Estimates from a network trained on simulations for materials that may not exist (not first-principles results).

According to ML-DFT-r2SCAN, AlN(000-1) covered by TiSi has an interface energy E_int of 2.26 J/m^2.
At the ML-DFT-r2SCAN level, AlP(001) covered by WIr3 shows an interface energy E_int of 1.20 J/m^2.
According to ML-DFT-r2SCAN, 4H-SiC(000-1) covered by Hf4CuSi4 has an interface energy E_int of 1.75 J/m^2.
At the ML-DFT-r2SCAN level, AlGaAs2(001) covered by YGa shows an interface energy E_int of -0.63 J/m^2.
At the ML-DFT-r2SCAN level, GaP(001) covered by NiAs2 shows an interface energy E_int of 1.01 J/m^2.
At the ML-DFT-r2SCAN level, GaSb(110) covered by ZrGe2 shows an interface energy E_int of 0.73 J/m^2.
According to ML-DFT-r2SCAN, AlGaAs2(001) covered by LaSi2 has an interface energy E_int of -0.23 J/m^2.
At the ML-DFT-r2SCAN level, PtGa2 on AlN(000-1) shows an interface energy E_int of 1.88 J/m^2.
According to ML-DFT-r2SCAN, LaPb3 on diamond(001) has an interface energy E_int of 4.04 J/m^2.
According to ML-DFT-r2SCAN, 3C-SiC(001) covered by NbRh has an interface energy E_int of 1.34 J/m^2.
According to ML-DFT-r2SCAN, InGaP2(110) covered by LaGa2 has an interface energy E_int of 0.15 J/m^2.
At the ML-DFT-r2SCAN level, In2AsP(001) covered by HfH2 shows an interface energy E_int of 0.45 J/m^2.
At the ML-DFT-r2SCAN level, InP(001) covered by TiRu shows an interface energy E_int of 0.58 J/m^2.
At the ML-DFT-r2SCAN level, AlGaSb2(001) covered by YPt3 shows an interface energy E_int of -0.07 J/m^2.
According to ML-DFT-r2SCAN, AuCu3 on Ge(110) has an interface energy E_int of 0.84 J/m^2.
According to ML-DFT-r2SCAN, SiGe(110) covered by ZrRu2 has an interface energy E_int of -0.03 J/m^2.
According to ML-DFT-r2SCAN, FeB4 on ZnO(000-1) has an interface energy E_int of 0.66 J/m^2.
At the ML-DFT-r2SCAN level, AlGaSb2(001) covered by WRh3 shows an interface energy E_int of 0.18 J/m^2.
At the ML-DFT-r2SCAN level, Nb3Pt on Ge(111) shows an interface energy E_int of 0.58 J/m^2.
According to ML-DFT-r2SCAN, 4H-SiC(0001) covered by Ag3Sb has an interface energy E_int of 1.80 J/m^2.
At the ML-DFT-r2SCAN level, TiC on Ge(110) shows an interface energy E_int of 0.69 J/m^2.
According to ML-DFT-r2SCAN, InAs(110) covered by Ni2B has an interface energy E_int of 1.27 J/m^2.
According to ML-DFT-r2SCAN, CuTe on AlSb(110) has an interface energy E_int of 0.31 J/m^2.
According to ML-DFT-r2SCAN, AlGaAs2(110) covered by ZrB2 has an interface energy E_int of 1.61 J/m^2.